Rough figures, taken from calculations and perturbed at random.

In the case of Fe in place of Ga or In at the interface of In0.25Ga0.75N on GaN(0001) (2.85×10¹⁴ per cm²) (remark: a nearly equal site gives another shift), the interfacial segregation energy relative to bulk GaN from approximate HSE is -0.07 eV.
The approximate HSE functional places the interfacial segregation energy relative to bulk GaSb for aluminum occupying the gallium site at the boundary between the InAs layer and the underlying GaSb(001) (1.33×10¹⁴/cm²) at -0.05 eV.
In approximate HSE, the ΔE_seg (bulk Si → interface) associated with S in place of Ge or Si at the interface of Si0.5Ge0.5 on Si(110) (1.19×10¹⁴ per cm²) (remark: the alloy is an ordered stand-in) is -0.1 eV.
Here the ΔE_seg (bulk Si → interface) for Se in place of Ge or Si at the interface of Si on Si0.75Ge0.25(001) (0.83×10¹⁴ per cm²) (remark: the alloy is an ordered stand-in) is given by approximate r²SCAN as about -0.01 eV.
The short answer is that the approximate HSE ΔE_seg (bulk Si → interface) for Bi in place of Ge or Si at the interface of Ge on Si(110) (1.59×10¹⁴ per cm²) is about 0.01 eV.
Within the approximate HSE approximation, the interfacial segregation energy relative to bulk Si0.5Ge0.5 for an interfacial C_Ge or C_Si defect in the Si0.5Ge0.5/Si(111) heterostructure (1.95×10¹⁴/cm²) (remark: the alloy is an ordered stand-in) takes the value -0.1 eV.
Within approximate HSE, the interfacial segregation energy relative to bulk Si0.5Ge0.5 for the Si0.5Ge0.5/Ge(001) interface containing Br interstitials (1.55×10¹⁴/cm²) (remark: the alloy is an ordered stand-in) comes to about -0.06 eV.
Next is the Ge/Si(111) heterostructure with an interfacial Ge or Si atom replaced by Tl (1.95×10¹⁴/cm²), where approximate r²SCAN puts the ΔE_seg (bulk Ge → interface) at 0.0 eV.
With exchange and correlation described by approximate r²SCAN, the ΔE_seg (bulk Si → interface) for the Ge/Si(110) heterostructure with an interfacial Ge or Si atom replaced by Sb (0.8×10¹⁴/cm²) is about 0.1 eV.
Checked the approximate r²SCAN interfacial segregation energy relative to bulk In0.5Ga0.5As for substitutional B on the Ga or In site at the In0.5Ga0.5As/InP(001) heterointerface (0.72×10¹⁴/cm²) and got -0.24 eV.
In this work, the interfacial segregation energy relative to bulk Al0.5Ga0.5As for substitutional Sn on the Al or Ga site at the Al0.5Ga0.5As/GaAs(001) heterointerface (1.56×10¹⁴/cm²) at the approximate r²SCAN level is about 0.10 eV.
Going by approximate r²SCAN, the interfacial segregation energy relative to bulk Si0.5Ge0.5 for O as an interstitial at the interface of Si0.5Ge0.5 on Ge(001) (0.78×10¹⁴ per cm²) (remark: the alloy is an ordered stand-in) should be 0.04 eV.
As for substitutional Si on the Al or Ga site at the AlN/GaN(0001) heterointerface (2.85×10¹⁴/cm²), the interfacial segregation energy relative to bulk AlN with approximate HSE comes out at about -0.4 eV.
Note on the Si0.5Ge0.5/Ge(001) interface containing Br interstitials (1.55×10¹⁴/cm²) (remark: the alloy is an ordered stand-in): interfacial segregation energy relative to bulk Si0.5Ge0.5 with approximate HSE is about -0.05 eV.
